ML-r²SCAN gives ZrPdZn2 (space group Pmmn) a sunlight absorbed by an opaque piece of 44.7 %.

ML-r²SCAN predicts that Ti3Rh4Sn (space group Pmma) has an interband ε2 (1.5 eV) of 24.0.

ML-r²SCAN shifted to the HSE06 gap+SOC gives Tl2MgCl8 (space group C2/m) a birefringence at long wavelengths of 0.136.

ML-r²SCAN gives ZrIrRuSi2 (space group Pm-3m) an absorption of a small sphere in water (700 to 1350 nm) of 7.26 μm²/μm³.